The following values are all machine-learning estimates of the named functional's results, rather than calculations or measurements. Some random noise has been added.

In the case of a substitutional N atom at the plane of contact between TiOs and silicon(111) (remark: an idealized interface), the interface segregation energy (lowest-energy interface site minus semiconductor bulk site) from ML-r2SCAN is -3.5 eV.
The ML-HSE06 prediction for the complex binding energy (neutral pair from neutral constituents, energy released on pairing) of a missing Zn atom paired with a substitutional Ag impurity at the Zn site (VZn–AgZn) in zinc-blende ZnS (F-43m, #216) is -0.07 eV.
The entry for the Cr(Si)-S(Si) complex in Si records the ML-HSE06 Eb (isolated defects minus complex) for neutral defects as 2.1 eV.
Going by ML-HSE06, the binding energy of the complex for neutral pair from neutral constituents (energy cost of separating the pair) for Cl(O)-F(O) in wurtzite ZnO (P6₃mc, no. 186) should be -0.14 eV.
With exchange and correlation described by ML-r2SCAN, the bulk-to-interface segregation energy for Ga occupying one Si site at the interface of silicon(110) with an overlayer of lutetium (remark: an idealized interface) is about -0.9 eV.
According to ML-r2SCAN, the relaxed work of separation (impurity left on the energetically preferred surface) for the interface between titanium aluminide (101) and nickel disilicide (111) containing 7.0 atoms/nm² of S (remark: not checked against measurements) equals 0.3 J/m2.
Turning to Be occupying one Si site in the interfacial region of ScZn$_{12}$ (relaxed from COD 1527690)/silicon(111) (remark: an idealized interface), the ML-r2SCAN segregation energy (energy change on moving the dopant from inside the semiconductor to its most stable interface site) amounts to -1.7 eV.
Next is Cr on Si's site next to Re on Si's site in diamond cubic Si (Fd-3m), where ML-HSE06 puts the binding energy (positive if they attract) (between neutral defects) at about 1.5 eV.
As for the C_{Si}–Se_{Si} complex in zinc-blende Si0.5Ge0.5 (ordered alloy), the binding energy (positive if they attract) (between neutral defects) with ML-HSE06 comes out at 0.77 eV.
System: Sc at an interstitial site sitting between the TiPdGe film and the silicon(100) surface (remark: an idealized interface); functional: ML-r2SCAN; segregation energy: about -1.79 eV.
Within ML-r2SCAN, the segregation energy (negative when the best interface site is more stable than a site inside the semiconductor) for C on a host lattice site at the YCu$_5$/silicon(100) interface (remark: an idealized interface) comes to -0.8 eV.
For a Ptᵢ-Scᵢ pair in hexagonal boron nitride, the pair binding energy (neutral defects, energy cost of separating the pair) expected from ML-HSE06 is 2.1 eV.
